Crystal  Symmetry  Method  Estimated band gap [eV]
Gd6MnO12  R-3  ML-hybrid DFT (HSE06)  0.00